Estimates for ideal, clean interfaces

La(111) on YSi(111) (CrB structure) | estimated r2SCAN+rVV10 (remark: this method has passed no lab check, and failed one on pairs that react) | work of separation 1.96 J/m^2